ML-r2SCAN with HSE06 band edges gives the Te vacancy in tetragonal Sr5O4Te (space group I-4) (under the most favorable growth conditions for the defect) (remark: further charges may be stable) a formation energy with the Fermi level at midgap of -0.70 eV.
an ML model of the study of a defect (r2SCAN+rVV10, against HSE06's band edges) gives Ag at an interstitial site in cubic PbS (space group Fm-3m) (remark: further charges may be stable) an E_f(defect) at EF = (EV + EC)/2 for the most favorable chemical potentials of 1.13 eV.